Machine-learning estimates, not calculations

diamond-cubic Ge (space group Fd-3m), Cd on the Ge sublattice and the In-on-Ge substitution side by side
functional: ML-estimated HSE06
binding energy (positive if they attract) (between neutral defects): 0.13 eV

β-Ga2O3, I_O-Ta_Ga complex
functional: ML-predicted HSE06
binding energy for I_O(+3) + Ta_Ga(+2) → I_O–Ta_Ga(+5): -1.5 eV

bixbyite In2O3, mobile interstitial Cl in charge state +3
functional: ML-r2SCAN
diffusion barrier: 1.55 eV

SnO, diffusing W interstitials, q = +4, tetragonal
functional: estimated HSE06
migration energy: 1.47 eV

Si, interstitial vanadium atom paired with the vacancy
functional: ML-hybrid DFT (HSE06)
pairing energy (neutral defects, isolated defects minus complex): 3.05 eV

monoclinic ZrO2, N atom occupying an O site next to a Cl_i interstitial
functional: surrogate HSE06
binding energy (positive if they attract) (N_O(-1) + Cl_i(-1) → N_O–Cl_i(-2)): 0.02 eV

wurtzite GaN, interstitial K and an interstitial C atom on neighbouring sites
functional: surrogate HSE06
fixed-charge binding energy for C_i(-1) + K_i(+1) + e⁻ → C_i–K_i(-1): 1.15 eV

bixbyite Y2O3, nearest-neighbor pair of a Zn_Y substitution and P in place of one O atom
functional: ML-estimated HSE06
pair binding energy (P_O(+5) + Zn_Y(-1) → P_O–Zn_Y(+4)): 3.83 eV

β-Si3N4, B(i) with charge +3
functional: surrogate r2SCAN
migration barrier: 0.62 eV

diamond (C), complex of silicon substituting for carbon and a C_i interstitial
functional: ML-predicted HSE06
remark: shallow levels aren't counted
0/-1 charge-state transition energy above the VBM: 3.33 eV

monoclinic HfO2 (space group P21/c), Ti on Hf's site next to interstitial vanadium (V, which isn't a vacancy)
functional: surrogate HSE06
remark: shallow levels aren't counted
transition level above valence band (+2/+1): 2.95 eV

4H-SiC, Re substituting for C beside P substituting for C
functional: ML-predicted HSE06
remark: shallow levels aren't counted
+1/0 ionization level above the VBM: 2.62 eV

HfZrO4 (space group Pc), O_Hf substitutional defect with the Mg_Hf substitutional defect as its nearest neighbour, an ordered alloy
functional: estimated HSE06
remark: shallow levels aren't counted
transition level below conduction band (-4/-6): 1.07 eV

2H-AlN, 1NN complex of a single Mn atom replacing Al with an extra C atom between lattice sites
functional: ML-predicted HSE06
binding energy (positive if they attract) (Mn_Al(-1) + C_i(0) → Mn_Al–C_i(-1)): 0.96 eV

zinc-blende GaSb, vanadium hopping between interstitial positions, singly positive
functional: ML-estimated DFT (r2SCAN)
migration barrier: 0.9 eV

bulk 2H-MoS2, one Li atom in place of a host Mo atom directly beside P occupying one S site
functional: surrogate HSE06
remark: shallow levels aren't counted
-1/-2 ionization level above the VBM: 0.79 eV

TiO2 (space group P42/mnm), interstitial molybdenum diffusion, rutile, charge +2
functional: surrogate r2SCAN
migration barrier: 1.74 eV

SiO2, interstitial C atom [+4], α-quartz
functional: ML-estimated HSE06
migration barrier: 1.49 eV

rutile SnO2, La_Sn substitution beside Ca replacing a Sn atom
functional: ML-HSE06
binding energy (positive if they attract) (between neutral defects): 1.4 eV

hexagonal BN, As_B-Hf_B pair
functional: estimated HSE06
charge-conserving binding energy for As_B(0) + Hf_B(+1) → As_B–Hf_B(+1): 0.69 eV

θ-Al2O3, Be atom at an interstitial site next to an extra, interstitial H atom
functional: surrogate HSE06
remark: shallow levels aren't counted
ε(+1/-1) referenced to the valence band edge: 5.9 eV

hexagonal La2O3 (space group P-3m1), interstitial Li beside Se in place of one O atom
functional: estimated HSE06
fixed-charge binding energy (q = +7): -0.47 eV

Cu2O (space group Pn-3m), C in place of one O atom paired with a vacant Cu site
functional: ML-estimated HSE06
stabilization energy of the pair in C_O(-1) + v_Cu(-1) → C_O–v_Cu(-2): -0.39 eV

SiGe, interstitial Au atoms with charge 0, ordered zinc-blende
functional: ML-estimated r2SCAN
activation energy for migration: 0.49 eV